Estimates for ideal, clean interfaces

Fm-3m CaF2(110) grown on Fm-3m Mg2Si(111) was studied in surrogate r²SCAN+rVV10, where its interfacial work of separation equals 0.94 J/m^2.